Approximate values from a learned model for real and hypothetical materials

Within ML-r2SCAN+rVV10, La(111) on VB(111) (CrB structure) (remark: this method failed a lab check) is found to have a reversible work per unit area to separate the interface into two free surfaces of 3.1 J/m². the AlxGa1−xAs (x = 0.6875)–In0.125Ga0.875As0.6875Sb0.3125 heterointerface, strained to GaSb (001) was studied in ML-HSE06+SOC (remark: this method failed a lab check), where its ΔEv (first layer relative to the second layer) equals -0.5 eV. Within ML-r2SCAN+rVV10, ordered AgTe0.5SeS0.5 in Cmc21, No. 36 (remark: without LO-TO splitting) is found to have a highest optical phonon frequency at Γ of 322 cm^-1. YZr5Si5O24As in C222, No. 21 was studied in ML-HSE06, where its estimated E_gap equals 5.8 eV. Within ML-r2SCAN with HSE06 band edges, Ta deposited on GaN(0001) (remark: this method failed a lab check) is found to have a Schottky barrier Φn of 0.6 eV. P63/mmc Ti(0001) on Cmcm La3TaO7(110) was studied in ML-r2SCAN+rVV10 with HSE06 band edges (remark: this method failed a lab check), where its Schottky barrier Φn equals 0.9 eV. Within ML-r2SCAN+U, KSbV2O7 in P2/c, No. 13 is found to have an effective mass of holes of 6 m₀. Within ML-r2SCAN, the Zn2FeSi3Ru2 (20-21) surface in P-62m, No. 189 is found to have an E_surf of 1.6 J/m². a-ZrO2 with an Al3Mg overlayer was studied in ML-r2SCAN (remark: a learned potential made the glass), where its unrelaxed interfacial separation energy per unit area equals 2.0 J/m². Pm-3m PbTiO3(110) on Pm-3m TlBr(110), fit 2 was studied in ML-r2SCAN+rVV10 with HSE06 band edges, where its ΔEv (film relative to the substrate) equals -0.5 eV. Within ML-r2SCAN, the zinc peroxide (011) surface in Immm, No. 71 is found to have an ionization potential (IP) of 5.4 eV. Within ML-PBEsol, the PtLaGe2 (100) surface in Cmcm, No. 63 is found to have an E_surf of 1.2 J/m².